Estimates for ideal, clean interfaces

V (100)/TlAgTe (001); ML-estimated r2SCAN+rVV10 (remark: this method failed a lab check: work of separation); work of separation: 1.98 J/m²
Ni₅Ge₃ (100)/Ag (100); ML-estimated r2SCAN+rVV10; work of separation: 2.34 J/m²
ZrSiSe (001)/PrAlO₃ (011̄2); ML-estimated r2SCAN+rVV10 (remark: this method failed a lab check: work of separation); work of separation: 0.71 J/m²
β-W (100)/Mo (100); ML-estimated r2SCAN+rVV10; work of separation: 5.84 J/m²
Ti₂N (111)/Dy (0001); ML-estimated r2SCAN+rVV10; work of separation: 3.03 J/m²
Pd₂₀Te₇ (011̄2)/Al (100); ML-estimated r2SCAN+rVV10; work of separation: 3.25 J/m²
I41/amd YSi2(001) on Fm-3m ErSb(100); ML-estimated r2SCAN+rVV10; work of separation: 1.11 J/m²
Pmmm KAuO2(001) on Cmcm CaSO4(001); ML-estimated r2SCAN+rVV10; work of separation: 0.33 J/m²
RuAl (110)/BaSnO₃ (100); ML-estimated r2SCAN+rVV10 (remark: this method failed a lab check: work of separation); work of separation: 2.09 J/m²
HfRu (100)/Ca₄As₂O (001); ML-estimated r2SCAN+rVV10 (remark: this method failed a lab check: work of separation); work of separation: 2.21 J/m²
Pnma Cr3C2(001) on Amm2 BaTiO3(100); ML-estimated r2SCAN+rVV10 (remark: this method failed a lab check: work of separation); work of separation: 3.38 J/m²
ZrSi (111)/Ta₃B₂ (110); ML-estimated r2SCAN+rVV10; work of separation: 4.14 J/m²
Im-3m Li(111) on P6/mmm YSi2(10-10); ML-estimated r2SCAN+rVV10; work of separation: 1.95 J/m²
Ga (100)/TiSi (001); ML-estimated r2SCAN+rVV10; work of separation: 1.95 J/m²
SrHg (110)/PbTe (100); ML-estimated r2SCAN+rVV10 (remark: this method failed a lab check: work of separation); work of separation: 0.99 J/m²
V₃Si (100)/BP (100); ML-estimated r2SCAN+rVV10 (remark: this method failed a lab check: work of separation); work of separation: 4.75 J/m²
YGa₂ (0001)/TiN (100); ML-estimated r2SCAN+rVV10; work of separation: 1.64 J/m²
TiSi₂ (021) (Cmcm)/Hf₃Te₂ (001); ML-estimated r2SCAN+rVV10; work of separation: 0.46 J/m²
Pnma Cr3C2(100) on P63/mmc TaS2(0001); ML-estimated r2SCAN+rVV10; work of separation: 2.54 J/m²
CrB-type YSi (010) with a Hf (0001) overlayer; ML-estimated r2SCAN+rVV10 (remark: this method has passed no lab check, and failed one on pairs that react); work of separation: 2.34 J/m²
Nb₃Ge (100)/Mo₃Si (110); ML-estimated r2SCAN+rVV10; work of separation: 4.8 J/m²
Ni₃Si (111)/hexagonal Co (101̄0); ML-estimated r2SCAN+rVV10; work of separation: 4 J/m²
P-421c Pd4Se(100) on P63/mmc Os(10-11); ML-estimated r2SCAN+rVV10; work of separation: 4.62 J/m²
V₆Si₅ (110)/Tc (101̄0); ML-estimated r2SCAN+rVV10; work of separation: 4.85 J/m²
fcc Co (100)/ScPd₃ (100); ML-estimated r2SCAN+rVV10; work of separation: 3.55 J/m²
P42/mnm SnO2(100) on Fm-3m K2SiF6(110); ML-estimated r2SCAN+rVV10; work of separation: 0.34 J/m²
CaSb₂O₆ (101̄1)/CsO (011); ML-estimated r2SCAN+rVV10; work of separation: 0.51 J/m²
In (110)/La₂BiO₂ (103); ML-estimated r2SCAN+rVV10; work of separation: 0.85 J/m²
P213 RhSi(110) on R-3c AlF3(10-14); ML-estimated r2SCAN+rVV10 (remark: this method failed a lab check: work of separation); work of separation: 0.52 J/m²
P6222 NbGe2(0001) on Fm-3m Au(110); ML-estimated r2SCAN+rVV10; work of separation: 2.58 J/m²
CuPN₂ (101)/NaI (100); ML-estimated r2SCAN+rVV10; work of separation: 0.94 J/m²
Ir₂Si (001)/Zr₃Si (110); ML-estimated r2SCAN+rVV10; work of separation: 5.25 J/m²